Learned estimates of DFT results.

ML-r2SCAN+rVV10 run on Rb5OIBr2 (Immm) finished: valence-band separation Ev1 − Ev2 = 0.229 eV
ML-r2SCAN+rVV10 run on Bi₄InTe₇ (P-3m1) finished: imaginary part of the relative permittivity at 633 nm = 41.5
ML-r2SCAN meta-GGA run on ScAu3In2 (P63/mmc) finished: CIELAB lightness L* = 85.0
ML-r2SCAN+rVV10 run on R-3m Ba3V2O8(0001) on Amm2 SrNb6O16(010) finished: shortest film–substrate distance = 2.17 angstrom
ML-r2SCAN meta-GGA run on Eu₂Pd₂In (P6₃/m) finished: (ρλ)_max (worst transport axis) = 30.2 ×10⁻¹⁶ Ω m²
ML-r2SCAN+U shifted to the HSE06 gap run on Mn₃Al₂Ge₃O₁₂ garnet finished: maximum theoretical PV efficiency for a 0.5-micrometer-thick absorber (direct absorption only) = 0.0 %
ML-r2SCAN+rVV10 run on Y₄Bi₃(1 0 0) (I-43d) finished: directionally averaged tensile surface stress = 0.60 N/m
ML-r2SCAN meta-GGA run on IrGa₃Co (Cmce) finished: reflectance at 650 nm = 47.6 %
ML-HSE06 hybrid DFT run on GaTa₃O₉ (Pmc2₁) finished: estimated electronic band gap Eg with SOC included = 4.32 eV
ML-r2SCAN+rVV10 run on MnTe3Ir3Pt (Pmmm) finished: DOS(EF) = 0.433 per eV per atom
ML-r2SCAN meta-GGA run on La₂Ni₄MgSn₃ (P-4m2) finished: width of the energy range where the principal components of Re ε differ in sign = 0.000 eV
ML-r2SCAN+rVV10 run on LiSe₂ (Pnnm) finished: crystal density = 4.35 g cm⁻³